Wherever a method is named below, the value is a machine-learned estimate of what it would give, not a calculation or measurement. Some random noise has been added.

In this work, the segregation energy (dopant energy at the best interface site minus that inside the semiconductor) for the C interstitial at the interface of EuSi<sub>2</sub> on Si(110) (remark: an idealized interface) at the surrogate r²SCAN level is -2.89 eV.
Next is one Cl atom in an interstitial position at the interface between ScRh (relaxed from COD 2310892) and Si(100) (remark: an idealized interface), where surrogate r²SCAN puts the energy of segregation (dopant at the optimal interface site minus dopant in the semiconductor) at about -2.3 eV.
[surrogate r²SCAN] The dopant segregation energy (positive if the dopant prefers the semiconductor interior to every interface site) for Bi on the Ge sublattice at the plane of contact between Zr<sub>2</sub>Si and Ge(100) (remark: an idealized interface) is -1.5 eV.
The surrogate r²SCAN interfacial segregation energy for an interface between C<sub>49</sub>-TiSi<sub>2</sub> (C49) and Ge(100) containing an extra Na atom between lattice sites (remark: an idealized interface) is about -1.2 eV.
[surrogate r²SCAN] The interfacial dopant segregation energy for the AuZn (relaxed from COD 1510322)/Ge(100) heterointerface hosting the Fe_i defect (remark: an idealized interface) is -2.4 eV.
For an interstitial Mo atom at the interface that Ge(110) forms with Na (remark: an idealized interface), the surrogate r²SCAN segregation energy per dopant atom is -2.3 eV.
Note on an interstitial N atom at the Si(111) face beneath a layer of TiAl<sub>3</sub> (remark: an idealized interface): interface segregation energy with surrogate r²SCAN is -1.5 eV.
Density functional theory with surrogate r²SCAN puts the best-site segregation energy (interface minus semiconductor interior) for PtGe on Si(111) with a single Te atom replacing Si at the interface (remark: an idealized interface) at -1.4 eV.
We consider interstitial Ta sitting between the Mo film and the Ge(110) surface (remark: an idealized interface), for which the surrogate r²SCAN segregation energy (dopant energy at the best interface site minus that inside the semiconductor) is -3.69 eV.
For the Pd_i defect at the Si(110) face beneath a layer of VN (remark: an idealized interface), surrogate r²SCAN gives the segregation energy per atom (most stable interface position minus a position inside the semiconductor) as -0.6 eV.
Applied to W at an interstitial site where VSi<sub>2</sub> (CrSi2 type) meets Si(110) (remark: an idealized interface), surrogate r²SCAN gives the segregation energy per atom (most stable interface position minus a position inside the semiconductor) as -3.7 eV.
For a substitutional Mg atom in the interfacial region of amorphous Y<sub>0.8</sub>Sr<sub>0.2</sub>O<sub>1.4</sub>/Si(100) (remark: an idealized interface; a learned potential made the glass), the dopant segregation energy expected from surrogate r²SCAN is -1.3 eV.
If surrogate r²SCAN is used for a single Sc interstitial at the Si(100) face beneath a layer of Tl (remark: an idealized interface), the resulting segregation energy per atom (most stable interface position minus a position inside the semiconductor) is -1.9 eV.
For the energy of segregation (dopant at the optimal interface site minus dopant in the semiconductor) of one Cr atom in an interstitial position at the boundary between Si(100) and a film of ZrGe<sub>2</sub> (remark: an idealized interface), surrogate r²SCAN yields -1.7 eV.
